Estimated by a model fitted to DFT

P42/mnm Ti2N(110) on I4/mmm WSi2(001) | ML-predicted r2SCAN+rVV10 | interface separation energy 4.4 J/m²
CsCl (110)/cubic SrZrO3 (110) stack | ML-predicted r2SCAN+rVV10 | interface separation energy 0.8 J/m²
Ti2GaN (10-11)/LiPd (10-10) stack | ML-predicted r2SCAN+rVV10 | interface separation energy 2.8 J/m²
Ta (110)/TaTe4 (110) stack | ML-predicted r2SCAN+rVV10 | interface separation energy 2.4 J/m²
CuAu (101) coating on SiO2 (110) (rutile structure) | ML-predicted r2SCAN+rVV10 (remark: this method failed a lab check: a work of adhesion's change between two substrates) | work of interfacial separation per unit area 0.7 J/m²
LuMg (111)/B6As (0001) stack | ML-predicted r2SCAN+rVV10 (remark: this method failed a lab check: work of separation) | interface separation energy 3.4 J/m²
Sr (001) coating on NbB (010) (CrB structure) | ML-predicted r2SCAN+rVV10 (remark: this method has passed no lab check, and failed one on pairs that react) | work of interfacial separation per unit area 1.6 J/m²
YSi (111)/ZnSb2O6 (101) stack | ML-predicted r2SCAN+rVV10 (remark: this method failed a lab check: work of separation) | interface separation energy 3.1 J/m²
P63/mmc Be(0001) on Pnma PtGe(101) | ML-predicted r2SCAN+rVV10 | interface separation energy 2.7 J/m²
Nb4AlC3 (0001)/HfSi (110) stack | ML-predicted r2SCAN+rVV10 | interface separation energy 3.7 J/m²
LaZn5 (11-21)/InNbO4 (010) stack | ML-predicted r2SCAN+rVV10 (remark: this method failed a lab check: work of separation) | interface separation energy 1.8 J/m²
Fe4N (100)/CaWO4 (101) stack | ML-predicted r2SCAN+rVV10 (remark: this method failed a lab check: work of separation) | interface separation energy 0.7 J/m²
Fm-3m Al(111) on R-3 MgPSe3(0001) | ML-predicted r2SCAN+rVV10 (remark: this method failed a lab check: work of separation) | interface separation energy 0.4 J/m²
ThGe (100)/Sc3InN (100) stack | ML-predicted r2SCAN+rVV10 | interface separation energy 3 J/m²
ZrC (100)/BaAg5 (10-10) stack | ML-predicted r2SCAN+rVV10 | interface separation energy 1.4 J/m²
TiB (101)/Ti2O (0001) stack | ML-predicted r2SCAN+rVV10 | interface separation energy 5.3 J/m²
YB4 (001)/LiOH (001) stack | ML-predicted r2SCAN+rVV10 (remark: this method failed a lab check: work of separation) | interface separation energy 2.4 J/m²
Ru (0001)/YAg (100) stack | ML-predicted r2SCAN+rVV10 | interface separation energy 3.8 J/m²
TiAlN2 (001) [rock salt (100)]/InGaSb2 (001) [zincblende (100)] stack | ML-predicted r2SCAN+rVV10 (remark: this method failed a lab check: work of separation) | interface separation energy 1.1 J/m²
CuAl2 (101)/WSe2 (0001) stack | ML-predicted r2SCAN+rVV10 (remark: this method failed a lab check: work of separation) | interface separation energy 0.4 J/m²
CaS (100)/BaCl2 (001) stack | ML-predicted r2SCAN+rVV10 | interface separation energy 0.5 J/m²
PdCoO2 (0001)/ScB12 (110) stack | ML-predicted r2SCAN+rVV10 | interface separation energy 4.9 J/m²
Ir(111) on TaB(101) (CrB structure) | ML-predicted r2SCAN+rVV10 (remark: this method has passed no lab check, and failed one on pairs that react) | work of interfacial separation per unit area 5.2 J/m²
NiS (11-20)/Al (111) stack | ML-predicted r2SCAN+rVV10 | interface separation energy 2 J/m²
Ho (0001)/Ir (100) stack | ML-predicted r2SCAN+rVV10 | interface separation energy 5.4 J/m²
Zn (0001) coating on PtSi (210) (MnP structure) | ML-predicted r2SCAN+rVV10 (remark: this method has passed no lab check, and failed one on pairs that react) | work of interfacial separation per unit area 1.7 J/m²
BaCeO3 (010)/Sr2ZnN2 (001) stack | ML-predicted r2SCAN+rVV10 | interface separation energy 0.9 J/m²
V (110)/AlB2-type YSi2 (11-20) stack | ML-predicted r2SCAN+rVV10 | interface separation energy 3.4 J/m²
Sr (111) coating on IrO2 (100) (rutile structure) | ML-predicted r2SCAN+rVV10 (remark: this method has passed no lab check, and failed one on pairs that react) | work of interfacial separation per unit area 3.9 J/m²
P-421c Pd4S(100) on P6/mmm ScB2(0001) | ML-predicted r2SCAN+rVV10 | interface separation energy 4.6 J/m²
Ca(111) on B-ended YB2(0001) (aluminium diboride structure) | ML-predicted r2SCAN+rVV10 (remark: this method has passed no lab check, and failed one on pairs that react) | work of interfacial separation per unit area 3.8 J/m²
I-4 ZnAl2Te4(100) on P4/nmm AgLaOS(102) | ML-predicted r2SCAN+rVV10 | interface separation energy 0.4 J/m²